Estimated by a model fitted to DFT

crystal & space group & system & method & result \\
\hline
rutile (TiO₂) & - & fluorine–silicon complex (F_O–Si_Ti) & estimated HSE06 & binding energy (positive if they attract) (between neutral defects) 0 eV \\
monoclinic ZrO₂ & P2₁/c, No. 14 & tungsten–nickel complex (W_Zr–Niᵢ) & ML-estimated HSE06 & binding energy (positive if they attract) (W_Zr(0) + Ni_i(0) → W_Zr–Ni_i(0)) 0.46 eV \\
ZnGaInO₄ & P2/m, No. 10 & beryllium–fluorine complex (Be_Ga–F_O), compositionally ordered alloy & estimated HSE06 & binding energy (positive if they attract) (between neutral defects) 3.09 eV \\
zircon-type HfSiO₄ & - & sodium–scandium complex (Na_Hf–Sc_Si) & ML-HSE06 & binding energy (positive if they attract) (Na_Hf(0) + Sc_Si(-1) → Na_Hf–Sc_Si(-1)) 0.91 eV \\
HfO2 & Pca21 & Hf on O's site next to interstitial vanadium (V, which isn't a vacancy) & estimated HSE06 & binding energy (positive if they attract) (between neutral defects) 1.49 eV \\
diamond-cubic Ge & Fd-3m, No. 227 & bismuth–nitrogen complex (Bi_Ge–N_Ge) & surrogate HSE06 & binding energy (positive if they attract) (Bi_Ge(+1) + N_Ge(-1) → Bi_Ge–N_Ge(0)) 1.32 eV \\
hexagonal La₂O₃ & - & lithium–manganese complex (Liᵢ–Mnᵢ) & ML-HSE06 & binding energy (positive if they attract) (Fermi level at the conduction band's bottom) 0.24 eV \\
rutile SnO2 & P42/mnm & Cu on Sn's site next to interstitial H & ML-estimated HSE06 & binding energy (positive if they attract) (between neutral defects) 3.16 eV \\
MgO & Fm-3m, No. 225 & yttrium–vacancy complex (Y_Mg–V_O) & estimated HSE06 & binding energy (positive if they attract) (Fermi level at mid-gap) -0.32 eV \\
ZrSiO₄ & I4₁/amd, No. 141 & arsenic–cadmium complex (As_O–Cd_Si) & estimated HSE06 & binding energy (positive if they attract) (As_O(+4) + Cd_Si(0) → As_O–Cd_Si(+4)) 4.95 eV \\
bixbyite In₂O₃ & Ia-3, No. 206 & chlorine–manganese complex (Clᵢ–Mnᵢ) & estimated HSE06 & binding energy (positive if they attract) (Cl_i(+1) + Mn_i(0) → Cl_i–Mn_i(+1)) 0.37 eV \\
zinc-blende GaAs & F-43m, No. 216 & germanium–sulfur complex (Ge_Ga–S_As) & ML-predicted HSE06 & binding energy (positive if they attract) (Fermi level at the valence band's top) -0.58 eV \\
wurtzite BeO & P6₃mc, No. 186 & cadmium–zinc complex (Cd_Be–Zn_Be) & ML-HSE06 & binding energy (positive if they attract) (Fermi level at the conduction band's bottom) -0.64 eV \\
cubic Sc2O3 & Ia-3 & Al on Sc's site next to interstitial Ni & ML-predicted HSE06 & binding energy (positive if they attract) (between neutral defects) 0.6 eV \\
beta-Si₃N₄ & - & lanthanum–yttrium complex (La_Si–Y_Si) & ML-HSE06 & binding energy (positive if they attract) (Fermi level at the conduction band's bottom) -0.34 eV \\
wurtzite GaN & P6₃mc, No. 186 & lanthanum–yttrium complex (La_Ga–Y_Ga) & ML-estimated HSE06 & binding energy (positive if they attract) (Fermi level at the conduction band's bottom) -0.05 eV \\
diamond cubic Si & - & boron–gallium complex (B_Si–Ga_Si) & surrogate HSE06 & binding energy (positive if they attract) (Fermi level at the valence band's top) 0.2 eV \\
wurtzite AlN & P63mc & Ge on Al's site next to interstitial O & ML-HSE06 & binding energy (positive if they attract) (Ge_Al(-1) + O_i(-2) → Ge_Al–O_i(-3)) -0.11 eV \\
θ-Al2O3 & C2/m & Sc on Al's site next to interstitial Cu & ML-predicted HSE06 & binding energy (positive if they attract) (Sc_Al(0) + Cu_i(+1) → Sc_Al–Cu_i(+1)) 0.23 eV \\
β-Ga₂O₃ & - & lithium–molybdenum complex (Li_Ga–Mo_Ga) & surrogate HSE06 & binding energy (positive if they attract) (Fermi level at mid-gap) 1.87 eV \\
h-BN & - & silicon–chlorine complex (Si_B–Clᵢ) & surrogate HSE06 & binding energy (positive if they attract) (Fermi level at the conduction band's bottom) 0.42 eV \\
cubic Y2O3 & Ia-3 & N on O's site next to Sn on Y's site & ML-HSE06 & binding energy (positive if they attract) (between neutral defects) 3.19 eV \\
α-quartz SiO₂ & - & magnesium–beryllium complex (Mg_Si–Beᵢ) & ML-estimated HSE06 & binding energy (positive if they attract) (Mg_Si(-1) + Be_i(+2) → Mg_Si–Be_i(+1)) 3.82 eV \\
molybdenite (MoS₂) & P6₃/mmc, No. 194 & selenium–copper complex (Se_S–Cuᵢ) & estimated HSE06 & binding energy (positive if they attract) (between neutral defects) 0 eV \\
CuAu-type GaInAs₂ & - & titanium–vacancy complex (Ti_Ga–V_In), compositionally ordered alloy & ML-HSE06 & binding energy (positive if they attract) (Ti_Ga(+1) + v_In(-2) → Ti_Ga–v_In(-1)) 0.71 eV \\
zinc-blende GaP & F-43m & Sn on Ga's site next to a vacancy of Ga & ML-estimated HSE06 & binding energy (positive if they attract) (between neutral defects) 2.26 eV \\
diamond (C) & - & scandium–nitrogen complex (Sc_C–Nᵢ) & estimated HSE06 & binding energy (positive if they attract) (between neutral defects) 3.22 eV \\
rutile GeO2 & P42/mnm & Sr on Ge's site next to interstitial Cr & surrogate HSE06 & binding energy (positive if they attract) (Sr_Ge(-1) + Cr_i(+3) → Sr_Ge–Cr_i(+2)) 2.23 eV \\
zinc-blende ZnS & F-43m, No. 216 & arsenic–sodium complex (As_S–Na_Zn) & surrogate HSE06 & binding energy (positive if they attract) (Fermi level at the conduction band's bottom) -0.75 eV \\
tetragonal TiSrO₃ & I4/mcm, No. 140 & tellurium–tellurium complex (Te_O–Te_O) & ML-HSE06 & binding energy (positive if they attract) (Te_O(+4) + Te_O(+4) → Te_O–Te_O(+8)) -0.08 eV \\
Si₂N₂O & Cmc2₁, No. 36 & boron–gallium complex (B_Si–Ga_N) & ML-estimated HSE06 & binding energy (positive if they attract) (Fermi level at the conduction band's bottom) -0.96 eV \\
ceria (CeO₂) & Fm-3m, No. 225 & carbon–cadmium complex (C_Ce–Cd_Ce) & ML-estimated HSE06 & binding energy (positive if they attract) (C_Ce(+3) + Cd_Ce(+1) → C_Ce–Cd_Ce(+4)) 0.77 eV \\